ML estimates for materials that may not exist.

Calculations on MnPt2 [Fmmm, orthorhombic] with ML-PBEsol + spin-orbit coupling yield an intrinsic resistivity at 300 K of 21.2 micro-ohm cm.
Calculations on the In0.9375Ga0.0625As/In0.125Ga0.875As0.4375Sb0.5625 heterojunction, pseudomorphic on InP(110) with ML-HSE06 + spin-orbit coupling (remark: this method failed a lab check) yield a valence band discontinuity ΔEv (positive if higher in In0.9375Ga0.0625As) of -0.34 eV.